Please note that all values here are machine-learned estimates of the indicated method's results, not actual calculations or measurements. Some random noise has been added.

Q: What is the ML-DFT-r2SCAN relaxed adhesion energy (work per area to split the interface, minimized over which surface keeps the impurity) for the Bi(0001)/N-terminated TaN(10-12) (tungsten carbide type) interface after the addition of 11.7 atoms/nm² of Zr (remark: not checked against measurements)? A: 2.02 J/m2.
[ML-r²SCAN+rVV10] The relaxed separation energy per unit area for W(110) bonded to SiO2(111) (α-cristobalite type) with 11.4 atoms of S per square nanometre in between (remark: this method failed a lab check: a work of adhesion's change between two substrates) is 0.3 J/m2.
ML-DFT-r2SCAN best-site segregation energy for a single Zn atom replacing Si at the boundary between Si(111) and a film of Sr (fcc) (remark: an idealized interface): -1.5 eV.
The E_bind (neutral defects, positive = bound) obtained with ML-DFT-HSE06 for a complex of interstitial S and Sc replacing Ge in zinc-blende SiGe (an ordered alloy) is 2.05 eV.
ML-DFT-HSE06 puts the binding energy of the complex (neutral pair from neutral constituents, isolated defects minus complex) for a C-on-Si substitution paired with a Zn-on-Si substitution (C_Si–Zn_Si) in zinc-blende Si0.5Ge0.5 (F-43m, atomically ordered alloy) at 0.6 eV.
Checked the ML-DFT-HSE06 defect-pair binding energy (all species neutral, positive for attraction) for an extra F atom on the monolayer next to P occupying one S site in 1L MoS2 and got 2.9 eV.
Applied to the vacancy-dopant cluster Zn3NV in Si, ML-DFT-HSE06 gives the total binding energy (neutral cluster relative to all its separate neutral parts, positive if bound) as 7.71 eV.
In ML-DFT-HSE06, the E_bind (neutral defects, positive = bound) associated with a pair made of a vanadium interstitial defect and a substitutional Bi impurity at the Zr site in zircon-type ZrSiO4 is about 2.7 eV.
For a vacant site bordered by two Si in substitutional positions in α-germanium after capturing interstitial Ni, the incremental binding energy (separate cluster and interstitial minus the combined complex, all neutral) expected from ML-DFT-HSE06 is 3.7 eV.
Within the ML-DFT-HSE06 approximation, the binding energy (positive if they attract) (between neutral defects) for H on O's site next to Pt on Al's site in theta-Al2O3 (C2/m) takes the value 0.99 eV.
Result for CuZn(110) in contact with C40-structured TaSi2(11-21) across an interface containing Al at a dose of 1.0e15 cm^-2 (remark: this method has passed no lab check, and failed one on pairs that react), ML-r²SCAN+rVV10 level, relaxed separation work (lower of the values for leaving the impurity on the film or on the substrate): 2.5 J/m2.
Checked the ML-DFT-r2SCAN interface segregation energy for an interstitial Mo atom at the interface that Si(110) forms with FeB4 (remark: an idealized interface) and got -2.4 eV.
